ML-r2SCAN meta-GGA predicts that AlRh$_{2}$Sc (P4/mmm, No. 123) has an intrinsic resistivity at 300 K of 6.8 μΩ cm. ML-r2SCAN meta-GGA gives Ga$_{15}$Ni$_{8}$Rh$_{4}$Sc$_{9}$ (Fmm2, No. 42) an intrinsic resistivity at 300 K of 69 μΩ cm.